Surrogate-model predictions

| Formula | Functional | Remark | Work of separation W_sep [J m-2] |
|---|---|---|---|
| film of orthorhombic Hf3AlN(001) on cubic HfRu(110) | ML-r²SCAN+rVV10 | - | 3.62 |
| P63/mmc Ru(0001) on I4/mcm Mo2B(101) | ML-r²SCAN+rVV10 | - | 5.35 |
| film of hexagonal Ru7B3(0001) on hexagonal Pt2Si3(0001) | ML-r²SCAN+rVV10 | - | 4.5 |
| MgCO3(10−14) (calcite structure)/Cu3Au(111) interface | ML-r²SCAN+rVV10 | this method failed a lab check: a work of adhesion's change between two substrates | 0.49 |